Machine-learning estimates, not calculations

[ML-predicted HSE] HfO₂ (No. 29), Co interstitial next to Sr at the Hf position: association energy (positive if bound) for (Sr_Hf–Coᵢ)⁰ formed from Sr_Hf²⁻ + Coᵢ²⁺ = 1.1 eV
[estimated HSE] beta-Ga2O3 (C2/m), Ti on Ga's site next to Ti on Ga's site: association energy (positive if bound) for Fermi level at the host's own trapped hole's level = -0.31 eV
[ML-HSE] 4H-SiC (No. 186), Ti at the Si position next to Sn at the C position: association energy (positive if bound) for E_F at the VBM = 0.91 eV